These calculated values have been blurred a little, so none is exact.

Property: upper bound on the 3D migration barrier; system: interstitial zinc diffusion in rhombohedral lithium tantalate (R3c, 2+ charge state); approximate r2SCAN value: about 1.95 eV.
Next is Ge migration by the interstitial mechanism in Al2O3 (C2/m, θ-phase, charge +4) (remark: In r2SCAN a form with the displaced host atom further from the guest, or the host further rearranged, lies up to 0.2 eV below the lowest compact form), where approximate r2SCAN puts the upper bound on the 3D migration barrier at 2.66 eV.
Checked the approximate r2SCAN upper bound on the 3D migration barrier for V$_{Ga}$-mediated Si$_{Ga}$ diffusion in gallium nitride (GaN) (2- charge state) and got 3.84 eV.
In this work, the upper bound on the 3D migration barrier for interstitial bromine diffusion in 4H-silicon carbide (P6$_{3}$mc, 1- charge state) at the approximate r2SCAN level is about 1.4 eV.
Approximate r2SCAN puts the upper bound on the 3D migration barrier for interstitial arsenic diffusion in rutile titanium dioxide (P4$_{2}$/mnm, 5+ charge state) (remark: The test that the top is a first-order saddle didn't settle) at about 1.71 eV.
With the approximate r2SCAN functional, the upper bound on the 3D migration barrier for interstitial silver diffusion in ordered crystalline IGZO (P2/m, 1+ charge state) works out to 3.34 eV.
